Estimates, from a fitted model

Columns: ML-estimated heat of formation [eV/atom]; ML-estimated Young's modulus [GPa]
zinc arsenide (Zn12As5) -0.15 79
Mn(HSe)2 -0.38 26.5
CsRb2SbCl6 [Fm-3m] -1.72 16.5
lutetium bromide (LuBr3) [R-3] -2.12 24.1
LaGa11 intermetallic -0.25 92
LuPdSb0.1Bi0.9 -0.95 105
TbCr3O6 -2.78 256
Ge12Au 0.04 85